# Values estimated by a neural network for possibly hypothetical materials (not calculations)

ML-DFT (r2SCAN) run on Hf₄MnZn₃ (No. 123), pair of Zn_Hf and Hf_Zn antisite defects, charge: 0 finished: ΔE for site exchange of a nearby atom pair = 1.3 eV
ML-DFT (r2SCAN) run on La4RuSn3 (Pmm2) finished: bare plasma frequency ω_pl = 2.1 eV
ML-r2SCAN+U run on BiW4O12 (I4/mmm) finished: E_f = -2.0 eV per atom
ML-r2SCAN with HSE06 band edges run on TiO₂ (No. 61), v_Ti defect, growth conditions most conducive to defect formation (remark: further charges may be stable) finished: formation energy with the Fermi level at midgap = 4.3 eV